According to ML-r²SCAN, the (0001) surface of SrCaLaMnN4 [P3] (from the bulk band edges) has an IP of 2.4 eV.

At the ML-r²SCAN level, CaSeO4 [P2/c] shows an electron band mass of 0.6 mₑ.

According to ML-r2SCANh, TiSn3O8 [Cmmm, #65] has a predicted energy gap of 3.5 eV.

At the ML-r²SCAN level, ZrHf metallic glass (atomic ratio Zr:Hf = 74:26) (remark: a learned potential made the glass; the modulus is about 15% above a fully relaxed glass's) shows a Young modulus of 68 GPa.